formula, method, remark, electron barrier [eV]
a-HfO₂ on top of 4H-SiC, ML-r2SCAN with hybrid band edges, a learned potential made the glass; this method failed a lab check, 0.9
a-Al₀.₉In₀.₁O₁.₅ on top of 4H-SiC, ML-r2SCAN with hybrid band edges, a learned potential made the glass; this method failed a lab check, 0.0
a-NbTaO₅ on top of InGaP₂, ML-r2SCAN with hybrid band edges, a learned potential made the glass; this method failed a lab check, 0.8
a-Mg₀.₇Al₀.₃O₁.₁₅ on top of molybdenum diselenide monolayer, ML-r2SCAN with hybrid band edges, a learned potential made the glass; this method failed a lab check, 2.6
a-Ti₀.₈Ga₀.₂O₁.₉ on top of gallium arsenide, ML-r2SCAN with hybrid band edges, a learned potential made the glass; this method failed a lab check, 0.7
a-Dy₀.₈Sr₀.₂O₁.₀₂N₀.₂₅ on top of indium phosphide, ML-r2SCAN with hybrid band edges, a learned potential made the glass; this method failed a lab check; 4f levels left out, 1.8
a-Si₀.₈Ta₀.₂O₁.₅₃N₀.₃₈ on top of 4H-SiC, ML-r2SCAN with hybrid band edges, a learned potential made the glass; this method failed a lab check, 1.6
a-Al₀.₅Ti₀.₅O₁.₅N₀.₁₇ on top of silicon, ML-r2SCAN with hybrid band edges, a learned potential made the glass; this method failed a lab check, 0.3
a-Ti₀.₈In₀.₂O₁.₉ on top of gallium nitride, ML-r2SCAN with hybrid band edges, a learned potential made the glass; this method failed a lab check, 0.5
a-GaNdO₃ on top of 4H-SiC, ML-r2SCAN with hybrid band edges, a learned potential made the glass; this method failed a lab check; 4f levels left out, -0.1
a-Zr₂Ga₂O₇ on top of tungsten diselenide monolayer, ML-r2SCAN with hybrid band edges, a learned potential made the glass; this method failed a lab check, 0.7
a-Dy₀.₇Zn₀.₃O₁.₁₆N₀.₁₃ on top of gallium nitride, ML-r2SCAN with hybrid band edges, a learned potential made the glass; this method failed a lab check; 4f levels left out, 0.8
a-Sm₀.₉Zr₀.₁O₁.₅₅ on top of gallium nitride, ML-r2SCAN with hybrid band edges, a learned potential made the glass; this method failed a lab check; 4f levels left out, 1.3
a-Be₀.₉Si₀.₁O₁.₁ on top of tungsten diselenide monolayer, ML-r2SCAN with hybrid band edges, a learned potential made the glass; this method failed a lab check, 2.9
a-Ba₀.₇Mg₀.₃O on top of gallium nitride, ML-r2SCAN with hybrid band edges, a learned potential made the glass; this method failed a lab check, 1.1
a-AlO₀.₃₃N₀.₇₈ on top of germanium, ML-r2SCAN with hybrid band edges, a learned potential made the glass; this method failed a lab check, 1.8